MnP2O7 (space group C2/c) was studied in ML-r2SCAN, where its conduction-band effective mass equals 3.2 mₑ. Within ML-r2SCAN, OCr3Si4 (space group Pm) is found to have a modulus of rigidity of 99 GPa. Within ML-HSE06, the (01-18) surface of Co2O3 (space group R-3c) (from the bulk band edges) is found to have a valence band maximum below the vacuum level of 7.60 eV. Within ML-r2SCAN, ThAg2 (space group P6/mmm) is found to have an intrinsic resistivity at 300 K of 21.6 micro-ohm cm. Within ML-HSE06, Mg6NiCoO8 (space group P4/mmm) is found to have an estimated energy gap of 4.33 eV. a-(ZrO2)0.71(Ga2O3)0.29 was studied in ML-r²SCAN+rVV10 (remark: a learned potential made the glass), where its mass density ρm equals 5.34 g/cm^3. Mo(110) in contact with YAlO3(100) was studied in ML-r²SCAN+rVV10 with HSE06 band edges, where its φBn equals 2.87 eV. Within ML-r2SCAN, the ZnGa2SiAs4 (102) surface (space group I-42m) (from the bulk band edges) is found to have a valence band maximum below the vacuum level of 5.20 eV. Within ML-r²SCAN+rVV10 with HSE06 band edges, Pa(110) [I4/mmm]/Si2N2O(010) [Cmc2_1] (remark: this method failed a lab check) is found to have a φBn of 3.40 eV. A single Ta ↔ Nb site swap in TaNbMn2 (space group Fm-3m) (charge: 0) was studied in ML-r2SCAN, where its swap energy ΔE_swap for two nearby atoms equals 0.05 eV. FeCuGa (space group P4/nmm) was studied in ML-PBEsol, where its intrinsic resistivity at 300 K equals 12.0 micro-ohm cm. NiAu2Si6 (space group C2/m) was studied in ML-r2SCAN, where its formation energy per atom equals -0.02 eV atom⁻¹. Ba2LiCaReO7 (space group P2_1/m) was studied in ML-HSE06, where its estimated energy gap equals 3.26 eV. NaF(100) [Fm-3m]/GaP(100) [F-43m] was studied in ML-r²SCAN+rVV10 with HSE06 band edges, where its Ev(NaF) - Ev(GaP) equals -5.24 eV. I-42d ZnSnSb2(100) on F-43m InAs(110) was studied in ML-r²SCAN+rVV10 (remark: this method failed a lab check), where its work of separation per unit area equals 0.74 J m-2. Within ML-r2SCAN, the Ca2NiGe2 (20-1) surface (space group C2/m) is found to have an electron work function of 2.51 eV. Within ML-r²SCAN+rVV10, Rb2Zn6O7 (space group Pnnm) is found to have an estimated energy gap of 1.51 eV. Within ML-r2SCAN, scheelite-type lithium gadolinium double molybdate (space group I-4) (for T = 300 K) is found to have a κ_lat without phonon-isotope scattering of 2.80 W/(m·K). C20H26O16Zn2 (space group P-1) was studied in ML-HSE06, where its estimated energy gap equals 3.92 eV. Within ML-r2SCAN, LaBO3 (space group Cmcm) is found to have a conduction-band effective mass of 4.8 mₑ. Within ML-r2SCAN, KCa3NbO6 (space group R-3c) (remark: without LO-TO splitting) is found to have a highest-frequency Γ mode without LO–TO splitting of 727 cm^-1. Cs3NbO4 (space group P6_3mc) was studied in ML-PBE0, where its static εr equals 7.6. Rb4BaH6 (space group Cmcm) was studied in ML-r2SCAN, where its mh equals 1.97 mₑ. Within ML-r2SCAN, the LiBaNpN3 (010) surface (space group Cmcm) is found to have a valence band maximum below the vacuum level of 1.91 eV. C13H15N5O2Se (space group P-1) was studied in ML-r²SCAN+rVV10, where its conduction-band effective mass equals 6.4 mₑ. the Si1−xGex (x = 0.90625)/Si1−xGex (x = 0.59375) heterojunction, pseudomorphic on ZnSe(001) was studied in ML-HSE06 + spin-orbit coupling (remark: this method failed a lab check), where its Ev(Si0.09375Ge0.90625) - Ev(Si0.40625Ge0.59375) equals 0.23 eV. Within ML-HSE06, C13H14FNO2S2Si (space group P-1) is found to have an estimated energy gap of 3.53 eV. Co(0001) in contact with AlN(11−20) was studied in ML-r²SCAN+rVV10 with HSE06 band edges, where its φBn equals 2.95 eV. Within ML-r2SCAN, Al3CoIr4 (space group I4/mmm) is found to have an intraband plasma frequency of 3.91 eV. Mg3Rh3Al (space group Amm2) was studied in ML-r2SCAN, where its estimated energy gap equals 0.00 eV. Within ML-r²SCAN+rVV10, Sr23Al6As2Se33 (space group Pmna) is found to have a conduction-band effective mass of 2.9 mₑ. Within ML-r2SCAN, Ga2As3Sb (space group P2_1) is found to have a lattice contribution to the thermal conductivity at 300 K (directional average, single isotope per element, r2SCAN + BTE) of 9.6 W/(m·K).